Estimated by a model fitted to DFT

Ge (Fd-3m), vanadium migration by the interstitial mechanism, diamond-cubic, charge 0 | ML-HSE06 | migration barrier: 0.95 eV
CdTe (F-43m), Ta migration by the interstitial mechanism, zinc-blende, charge +1 | surrogate r²SCAN | migration barrier: 1.05 eV
cubic Y2O3 (Ia-3), interstitial Be next to interstitial F | ML-HSE06 | E$_{b}$ (isolated defects minus complex) for Be$_{\mathrm{i}}^{••}$ + F$_{\mathrm{i}}$′ -> (Be$_{\mathrm{i}}$-F$_{\mathrm{i}}$)$^{•}$: 0.95 eV
AlAs (F-43m), B migration by the interstitial mechanism, zinc-blende, charge +3 | ML-predicted HSE06 | migration barrier: 0.91 eV